crystal; functional; remark; result
ML MoSe₂ contacted by TiTe₂; ML-r²SCAN+rVV10; -; unrelaxed work of separation W_sep 0.28 J/m2
monoclinic tungsten trioxide-structured WO₃(1̄01) with a Sb(0001) overlayer; ML-r²SCAN+rVV10 with HSE06 band edges; -; n-type SBH 0.15 eV
interface of La₀.₅Bi₀.₅Al₀.₂₅Sc₀.₇₅O₃ with BaTiO₃ on CaSnO₃(001); an ML model of a dielectric-dependent hybrid with spin–orbit coupling; this method failed a lab check; valence band offset of La₀.₅Bi₀.₅Al₀.₂₅Sc₀.₇₅O₃ with respect to BaTiO₃ 0.77 eV
zircon-structured ScPO₄(100) with an Ag(001) overlayer; ML-r²SCAN+rVV10 with HSE06 band edges; -; n-type SBH 1.83 eV